formula  space group  system  method  remark  result
amorphous As52Te35S13  -  -  ML-r²SCAN+rVV10  a learned potential made the glass  formation energy per atom 0.1 eV/atom
Ba3HfF10  Cmcm, no. 63  Fe atom occupying a Hf lattice site  ML-hybrid DFT (HSE06)  further charges may be stable  acceptor level (0/-1) above Ev 2.6 eV
CdSc2S4  Pnma, no. 62  Ni atom occupying a Sc lattice site  ML-hybrid DFT (HSE06)  further charges may be stable  donor level (+1/0) above Ev 0.1 eV
K0.5Ag0.5NbO3/KTaO3 (substrate: Sr0.5Pb0.5SnO3(001))  -  -  an ML model of a dielectric-dependent hybrid + SOC  this method failed a lab check  band offset CBM(KTaO3) − CBM(K0.5Ag0.5NbO3) 0.6 eV
ZrPt3 on 3C-SiC(110)  -  -  ML-r²SCAN with HSE06 band edges  this method failed a lab check  n-type barrier height 0.6 eV
C6H9N5O4  P-1  -  ML-r²SCAN+rVV10  -  electron effective mass m* 6 m_e
Be3N2  Ia-3  -  ML-DFT (r2SCAN)  -  electron effective mass m* 0.4 m_e
Co(0001) on In2O3(0001) (corundum structure)  -  -  ML-r²SCAN+rVV10  this method failed a lab check  separation work 1.4 J/m²
In0.25Ga0.75P/MgS0.75Se0.0625Te0.1875 on GaAs(001)  -  -  ML-HSE06 + SOC  this method failed a lab check  band offset VBM(In0.25Ga0.75P) − VBM(MgS0.75Se0.0625Te0.1875) 0.9 eV
Mg8Cu2Al4Si7  Pm, no. 6  -  ML-DFT (r2SCAN)  -  formation energy -0.1 eV/atom
non-crystalline SiO2–Y2O3–La2O3 (84.4 mol% SiO2, 12.7 mol% Y2O3, 2.9 mol% La2O3)  -  -  ML-hybrid DFT (HSE06)  a learned potential made the glass  predicted gap with tail states 5.9 eV
non-crystalline GeO2–SiO2–WO3 (52 mol% GeO2, 36 mol% SiO2, 12 mol% WO3)  -  -  ML-r²SCAN+rVV10  a learned potential made the glass  Young modulus 48 GPa
Bi(01-12)/ML GeSe  -  -  ML-r²SCAN+rVV10  -  unrelaxed separation energy per unit area 0.4 J/m²
CsHgScCl6  P312, no. 149  -  ML-r²SCAN+rVV10  -  predicted band gap 3.3 eV
K3NbS4  I-43m, no. 217  -  ML-r²SCAN+rVV10  -  predicted band gap 2.5 eV
SrSn6MoSe3S7  P-1  -  ML-r²SCAN+rVV10  -  predicted band gap 0.3 eV
Sc3Ga5O12  Ia-3d, no. 230  neutral missing Ga atom, Ga-rich conditions  ML-DFT (r2SCAN)  -  formation energy E_f 8.3 eV
MgY2Si2S8  Cc, no. 9  calculated at 300 K  ML-DFT (r2SCAN)  -  isotopically pure lattice thermal conductivity 0.7 W/(m K)
BaSr2AsN  P4/mmm  (100) surface  ML-DFT (r2SCAN)  -  surface energy per unit area 0.6 J/m²
Pd(001) on ThO2(111) (fluorite type)  -  -  ML-r²SCAN+rVV10 with HSE06 band edges  -  n-type barrier height 3.1 eV
NdO  P63/mmc  (10-12) surface  ML-DFT (PBEsol)  -  surface energy per unit area 1.1 J/m²
MgGe15BPt14Rh  Immm  -  ML-PBEsol + SOC  -  intrinsic resistivity at 300 K 46 μΩ-cm
ScSi2  Cmcm  (130) surface  ML-DFT (r2SCAN)  -  adsorption energy E_ads of O at the r2SCAN level -2.0 eV
Mg2Cu3O5 (100) surface  Cmmm, no. 65  from the bulk band edges  ML-DFT (r2SCAN)  -  ionization energy 4.7 eV